ML estimates for possibly hypothetical materials (not simulated directly)

Formula  Symmetry  Functional  D_calc [g/cc]
La6AlTe5  C2/m  ML-r2SCAN+rVV10  6.16
Mg₆IrPd₅  Cmmm  ML-DFT (r2SCAN)  7.85